ML-r2SCAN gives YInW2O8 [C2/c] a ν of 0.298. ML-r2SCAN predicts that BiScBa₃Sb₂ [C2/m, #12] has a ν of 0.301. ML-r2SCAN predicts that Na3Cd2SbO6 [C2/c] has a ν of 0.268. ML-r2SCAN predicts that YSc₃B₄O₁₂ [R32, #155] has a ν of 0.351.